Compound  Symmetry  Case  Functional  Remark  Result
monoclinic Cr1 La2 O7 Sb1  P21/m, monoclinic  chromium hopping between interstitial positions, ion charge: 1, path: the easiest  ML-r²SCAN+U on a learned potential's paths  -  barrier height for migration 1.9 eV
TiOs on a 6H-SiC (000-1) substrate  -  -  ML-r²SCAN with HSE06 band edges  this method failed a lab check  electron injection barrier 1.5 eV